formula	method	remark	result
Ga-Ta-O-N glass (cation ratio Ga:Ta = 87:13, N/(N+O) = 0.2)	ML-HSE06 hybrid DFT	a learned potential made the glass	predicted E_g including tail states 3.56 eV
Ge–Si–As–Te glass (5 at.% Ge, 4 at.% Si, 2 at.% As and 89 at.% Te)	ML-HSE06 hybrid DFT	a learned potential made the glass	predicted band gap excluding tail states 1.20 eV
amorphous Si44Al29Ta27 oxide	ML-r2SCAN meta-GGA	a learned potential made the glass	predicted E_g including tail states 3.76 eV
MgScSiOx glass (Mg:Sc:Si = 42:37:21)	ML-r2SCAN meta-GGA	a learned potential made the glass	predicted E_g including tail states 4.13 eV
amorphous Ti53Si44Sr3 oxide	ML-HSE06 hybrid DFT	a learned potential made the glass	predicted E_g including tail states 4.35 eV
amorphous Si57Mg26Al17 oxide	ML-r2SCAN meta-GGA	a learned potential made the glass	predicted E_g including tail states 4.39 eV
Ge–Si–S glass (19 at.% Ge, 15 at.% Si and 66 at.% S)	ML-HSE06 hybrid DFT	a learned potential made the glass	predicted band gap excluding tail states 3.22 eV
Ga–As–Se glass (31 at.% Ga, 66 at.% As and 3 at.% Se)	ML-r²SCAN+D3	a learned potential made the glass	predicted band gap excluding tail states 1.60 eV
amorphous Ge21Sb18Si15Se46	ML-HSE06 hybrid DFT	a learned potential made the glass	predicted band gap excluding tail states 1.79 eV
amorphous Si13Sb7Te80	ML-r²SCAN+D3	a learned potential made the glass	predicted band gap excluding tail states 1.01 eV
Ga–Ge–Se glass (11 at.% Ga, 31 at.% Ge and 58 at.% Se)	ML-r²SCAN+D3	a learned potential made the glass	predicted band gap excluding tail states 1.71 eV
Mg-Si-Ti-O-N glass (cation ratio Mg:Si:Ti = 56:40:4, N/(N+O) = 0.22)	ML-r2SCAN meta-GGA	a learned potential made the glass	predicted E_g including tail states 3.01 eV